MgSb3 (Pm-3m), (111) surface | ML-DFT (r2SCAN) | adsorption energy of S by r2SCAN -0.51 eV
MgFeSn2 (Cmcm, no. 63), (111) facet | ML-DFT (r2SCAN) | adsorption energy of CO by r2SCAN -1.53 eV
La3SmTi4O14 (Fd-3m, no. 227), (310) facet | an ML model of the study of adsorption in HSE06 (starting from r²SCAN's structures) | adsorption energy of F by HSE06 0.09 eV
Li8Mg5 (I-43m, no. 217), (110) facet | ML-DFT (r2SCAN) | adsorption energy of S by r2SCAN -3.00 eV
AgAu (P4/mmm, no. 123), (112) facet | ML-RPBE | adsorption energy of C by RPBE 4.41 eV
Ag8Sn (I4/mmm, no. 139), (116) facet | an ML model of the study of adsorption in HSE06+D4 (starting from r²SCAN's structures) | adsorption energy of H by HSE06+D4 0.06 eV
HfZrTa6C4N4 (I4/mmm, no. 139), (100) facet | ML-DFT (r2SCAN) | adsorption energy of N by r2SCAN -0.36 eV
WNi (I41/amd, no. 141), (112) facet | ML-BEEF-vdW, on RPBE's structures | adsorption energy of N by BEEF-vdW -1.52 eV